Machine-learning estimates, not calculations

P6/mmm FeSn(10-10) on Fm-3m Co(100) / ML-predicted r²SCAN+rVV10 / W_sep: 3.36 J/m^2
R-3m La2GeI2(0001) on F-43m AlAs(111)A / ML-predicted r²SCAN+rVV10 / W_sep: 0.23 J/m^2
Pm-3m FeNi3(100) on I4/mcm Cr5B3(001) / ML-predicted r²SCAN+rVV10 / W_sep: 6.47 J/m^2
Pnma SrV2O6(100) with a R-3m Bi4Se3(0001) overlayer / ML-predicted r²SCAN+rVV10 (remark: this method failed a lab check: work of separation) / W_sep: 0.32 J/m^2
Pm-3m NbIr3(111) with a P6_3/mmc Ru(10-11) overlayer / ML-predicted r²SCAN+rVV10 / W_sep: 5.86 J/m^2
P4/mmm BaNb4O6(001) with an I-43d Y2C3(100) overlayer / ML-predicted r²SCAN+rVV10 / W_sep: 1.96 J/m^2
Fm-3m Rb2TeCl6(110) with a Fm-3m Ag(110) overlayer / ML-predicted r²SCAN+rVV10 (remark: this method failed a lab check: work of separation) / W_sep: 0.36 J/m^2
R-3 CaSnF6(01-12) with a Pm-3m ScAl3(111) overlayer / ML-predicted r²SCAN+rVV10 (remark: this method failed a lab check: work of separation) / W_sep: 0.81 J/m^2
R-3m RbNdO2(10-14) with a P6_3mc CdSe(11-20) overlayer / ML-predicted r²SCAN+rVV10 / W_sep: 0.67 J/m^2
F-43m GaP(110) with a P4_2/mnm MoO2(100) overlayer / ML-predicted r²SCAN+rVV10 (remark: this method failed a lab check: work of separation) / W_sep: 0.74 J/m^2
Pm-3n Nb3Te(111) on R-3m Tl2O(0001) / ML-predicted r²SCAN+rVV10 (remark: this method failed a lab check: work of separation) / W_sep: 1.34 J/m^2
Pm-3m ScAl3(111) with an I4/mmm WSi2(110) overlayer / ML-predicted r²SCAN+rVV10 / W_sep: 2.96 J/m^2
Fm-3m Th(100) on P63mc ZnO(10-10) / ML-predicted r²SCAN+rVV10 (remark: this method failed a lab check: work of separation) / W_sep: 2.23 J/m^2
P63/mmc PtSb(10-11) on P4132 Nb3Al2C(110) / ML-predicted r²SCAN+rVV10 / W_sep: 3.54 J/m^2
Pm-3m TiIr3(110) with an I4/mcm Cr5B3(101) overlayer / ML-predicted r²SCAN+rVV10 / W_sep: 5.73 J/m^2
F-43m ZrCoBi(110) with an I4/mmm Ba2PbO4(001) overlayer / ML-predicted r²SCAN+rVV10 / W_sep: 2.18 J/m^2
P6/mmm AlB2(0001) with a P6/mmm YCu5(10-10) overlayer / ML-predicted r²SCAN+rVV10 / W_sep: 3.5 J/m^2
P-3m1 Co2AlSi2(0001) with a Fm-3m NiSi2(111) overlayer / ML-predicted r²SCAN+rVV10 / W_sep: 3.52 J/m^2
Fd-3m Bi2Ru2O7(111) with a P4_2/mnm MoO2(100) overlayer / ML-predicted r²SCAN+rVV10 / W_sep: 1.06 J/m^2
Fm-3m Co2FeAl(110) on Pnma CaZrO3(100) / ML-predicted r²SCAN+rVV10 (remark: this method failed a lab check: work of separation) / W_sep: 1.58 J/m^2
Fm-3m Pt(110) with a P6/mmm YB2(10-10) overlayer / ML-predicted r²SCAN+rVV10 / W_sep: 6.1 J/m^2
P6_3/mmc Pt2Si3(0001) with a P6_3/mcm Sc5Ge3(10-10) overlayer / ML-predicted r²SCAN+rVV10 / W_sep: 3.31 J/m^2
R-3m KSmS2(10-14) with a Fm-3m YP(100) overlayer / ML-predicted r²SCAN+rVV10 (remark: this method failed a lab check: work of separation) / W_sep: 0.5 J/m^2
Fm-3m TiN(100) with a Pm-3m HoHg(100) overlayer / ML-predicted r²SCAN+rVV10 / W_sep: 2.2 J/m^2